Rough figures, taken from calculations and perturbed at random

When Sr on Hf's site next to Ta on Hf's site in HfZrO4 [Pc] (an ordered alloy) is calculated with approximate HSE06 (remark: the host may rearrange around Sr_Hf–Ta_Hf(+1)), the binding energy (positive if they attract) (Sr_Hf(0) + Ta_Hf(+1) → Sr_Hf–Ta_Hf(+1)) is 0.06 eV.

When a nearest-neighbor pair of a Si_C substitution and O substituting for C in 4H-SiC [P63mc] is calculated with approximate HSE06, the binding energy associated with O_C(+2) + Si_C(0) → O_C–Si_C(+2) is 0.08 eV.